Estimates, from a fitted model

# ML-estimated hardness [GPa]; ML-estimated rigidity modulus [GPa]; ML-estimated heat of formation [eV/atom]
Nb5.1Co7.9: 13.8 80 -0.18
Pt2GaMn2: 4.46 55 -0.57
CuNaS [Cmc21]: 1.22 26 -0.8
CuTmGe: 3.88 58 -0.67
Ga5As3Se3: 4.77 30 -0.60
Zr3N: 7.5 66 -1.1
Mn2.7Ta0.3: 7.7 90 -0.08
Zr0.5Nb0.5B2: 20.3 230 -0.9
CoMn2: 6.1 80 -0.12
MnH4: 2.84 35 0.01
Pb2Er2O7: 9.8 75 -2.4
ZrScMo: 3.15 33 -0.10
Mo2V3: 4.48 63 -0.11
La3Y2H9O17N2: 1.90 25 -2.1
Ti0.92Nb0.08: 2.76 38 -0.02
Sc3Ni3As4Se3S2: 3.74 37 -1.0
PtSn0.85Fe0.036Co0.084Bi0.035: 5.3 45 -0.48
Gd2LaSbO7: 8.9 78 -3.3
Sn2CuCa2Ba: 2.48 25 -0.62
La0.62Y0.38MnSi [P4/nmm]: 5.6 49 -0.64
Dy2Zr2Te7: 1.98 23 -1.3
AuNb3N: 8.2 100 -0.62
Fe2Co10Ce: 4.65 59 -0.10
AuVNbTiC: 7.1 80 -0.52